# Output of a DFT surrogate for materials that may not exist (not calculations)

monolayer BiOBr on ZrSiTe; ML-r2SCAN+rVV10 with HSE06 band edges (remark: this method failed a lab check); electron Schottky barrier: 0.04 eV
In0.125Ga0.875As0.625Sb0.375/aluminum arsenide interface on GaAs0.375Sb0.625(001); ML-HSE06 with spin–orbit coupling (remark: this method failed a lab check); valence band offset (first layer relative to the second layer): 0.73 eV
ErGa2 contact on O-terminated diamond (111); ML-r2SCAN with HSE06 band edges (remark: this method failed a lab check; 4f levels left out); electron Schottky barrier: 4.31 eV
orthorhombic BaZn2As2 (space group Pnma), substitutional Sr on the Ba site, at the allowed chemical potentials that minimize its formation energy; ML-r2SCAN with HSE06 band edges (remark: further charges may be stable); defect formation energy at mid-gap: 0.02 eV